# Approximate values from a learned model (not simulated directly)

- Ca2P2Te6 in C2/m, substitutional C impurity at the P site: an ML model of the study of a defect (r²SCAN+rVV10, against HSE06's band edges) (remark: further charges may be stable) ΔE_f of the defect at midgap under optimal growth conditions for its formation 2.40 eV